Estimated by a model fitted to DFT

crystal & space group & case & theory & remark & result \\
\hline
diamond & - & Be substituting for C immediately neighbouring one Be atom in place of a host C atom & estimated HSE06 & shallow levels aren't counted & energy of the -1/-2 transition below the conduction band bottom 2.08 eV \\
zircon, ZrSiO4 & - & interstitial Pd, q = 0 & estimated r2SCAN & - & energy barrier for diffusion (excluding formation) 0.14 eV \\
rhombohedral LaAlO3 & - & nearest-neighbour pair of F at an interstitial site and C substituting for La & ML-predicted HSE06 & - & charge-conserving binding energy for C_La(-1) + F_i(-1) → C_La–F_i(-2) 1.01 eV \\
MgO & Fm-3m & Y on the Mg sublattice immediately neighbouring F substituting for O & ML-HSE06 & - & stabilization energy of the pair in F_O(+1) + Y_Mg(+1) → F_O–Y_Mg(+2) -0.57 eV \\
bixbyite In2O3 & - & Se_O-Ni_i pair & ML-predicted HSE06 & - & reaction energy gain for Se_O(0) + Ni_i(+2) → Se_O–Ni_i(+2) 0.25 eV \\
4H-SiC & - & nearest-neighbor pair of interstitial N and a K interstitial & ML-predicted HSE06 & - & charge-conserving binding energy for K_i(+1) + N_i(0) → K_i–N_i(+1) 0.57 eV \\
HfZrO4 & Pc & +5 state of N on interstitial sites, ordered ferroelectric & surrogate r2SCAN & - & migration energy 1.12 eV \\
ZnO & - & interstitial In atoms with charge +3, wurtzite & estimated r2SCAN & - & kinetic barrier to long-range diffusion 1.16 eV \\
bixbyite Sc2O3 & - & Fe_Sc + V_Sc complex with charge -3 & estimated r2SCAN & - & hopping barrier for long-range diffusion 2.26 eV \\
zinc-blende InP & F-43m & Cl on P's site next to Ga on In's site & ML-estimated HSE06 & - & charge-neutral pair binding energy 0.33 eV \\
zinc-blende GaP & F-43m & 1NN complex of substitutional Be on the Ga site with Re occupying one Ga site & surrogate HSE06 & - & fixed-charge binding energy for Be_Ga(-1) + Re_Ga(+1) → Be_Ga–Re_Ga(0) 0.38 eV \\
ZrO2 & P42/nmc & interstitial Ge in the +4 charge state, tetragonal & ML-predicted r2SCAN & - & diffusion barrier 2.52 eV \\
Ge-I & - & Sb occupying one Ge site as a nearest neighbour of interstitial Co & ML-estimated HSE06 & - & energy released by the reaction Sb_Ge(+1) + Co_i(+1) → Sb_Ge–Co_i(+2) -0.35 eV \\
LiTaO3 & R3c & Ni migration by the interstitial mechanism, rhombohedral, charge +3 & ML-predicted r2SCAN & - & rate-limiting migration barrier 2.19 eV \\
diamond cubic Si & Fd-3m & substitutional Au on the Si site in the first coordination shell of substitutional Pd on the Si site & estimated HSE06 & shallow levels aren't counted & ε(-1/-2) above the valence band maximum 1.08 eV \\
monoclinic HfO2 & - & Nb_Hf-P_Hf pair & ML-predicted HSE06 & - & binding energy associated with Nb_Hf(+1) + P_Hf(+1) → Nb_Hf–P_Hf(+2) 0.23 eV \\